InNiGe2 (Cmcm) was studied in ML-r²SCAN, where its modulus of elasticity in tension equals 88 GPa.
Within ML-r²SCAN, tetragonal NbNiPd (#129) is found to have a modulus of elasticity in tension of 171 GPa.
Within ML-r²SCAN+rVV10, orthorhombic SrCdSe2 (#62) is found to have a modulus of elasticity in tension of 54 GPa.
Within ML-r²SCAN+rVV10, monoclinic Ba3NbO6 (#8) is found to have a modulus of elasticity in tension of 75 GPa.